# Properties predicted by machine learning for possibly hypothetical materials (not calculations)

When the Ba5Sb4(100) (Cmce)/CuGaS2(101) (I-42d) heterojunction, lattice match 2 is calculated with ML-r²SCAN+rVV10 with HSE06 band edges, the valence-band offset (Ba5Sb4 minus CuGaS2) is 0.74 eV.

We ran ML-r²SCAN on the strontium calcium titanium oxide SrCa2Ti2O7 (P42/mnm) and found that its estimated E_gap is 2.47 eV.

When SrLa3Sc5Pa2O18 (P-1) is calculated with ML-r²SCAN (remark: without LO-TO splitting), the highest-frequency Γ mode without LO–TO splitting is 713 cm⁻¹.

We ran ML-r²SCAN on the (110) face of thallium selenide Tl2Se (Fm-3m) (from the bulk band edges) and found that its valence band maximum below the vacuum level is 4.11 eV.

When Sr2Cu4PSi3 (P-4m2) is calculated with ML-r²SCAN, the G-modulus is 51 GPa.

We ran ML-r²SCAN with HSE06 band edges on ZrRu on AlN(0001) (remark: this method failed a lab check) and found that its E_c − E_F at the interface is 2.52 eV.

When interstitial H in Ag2S (F-43m) is calculated with ML-r²SCAN with HSE06 band edges (remark: further charges may be stable), the trap level E_t − E_v (+/0) is 1.31 eV.

We ran ML-r²SCAN+rVV10 on C16H16S2 (P21/c) and found that its hole effective mass m_h* is 5.4 m0.

We ran ML-r²SCAN+D3 on melt-quenched amorphous As53Ga47 (remark: a learned potential made the glass) and found that its E_form is -0.41 eV/atom.

When MgBe3SiTe4S2 (P4mm) is calculated with ML-r²SCAN+rVV10, the estimated E_gap is 1.50 eV.

When Hg interstitial migration in ordered Hg0.125Zn0.875Te (F-43m) (ion charge: 2, path: the easiest) is calculated with ML-r²SCAN+rVV10 on a learned potential's paths, the barrier height for migration is 0.50 eV.

We ran ML-r²SCAN on AlAg/a-HfO2 (remark: a learned potential made the glass) and found that its unrelaxed work of adhesion is 1.68 J m-2.

We ran ML-r²SCAN on HfPd3 on Cd2SeTe(110) and found that its specific interface energy γ_i is 1.06 J m-2.

We ran ML-RPBE on the (010) face of ScMg11Cd intermetallic (C2/m) and found that its E_ads(O) from RPBE is -2.22 eV.

When a Si vacancy defect (Vac_Si) in ordered BeSiSb1.5P0.5 (C2) is calculated with ML-r²SCAN with HSE06 band edges (remark: further charges may be stable), the trap level E_t − E_v (+/0) is 0.20 eV.

We ran ML-r²SCAN on the nickel indium selenide Ni3InSe4 (I-42m) and found that its estimated E_gap is 0.00 eV.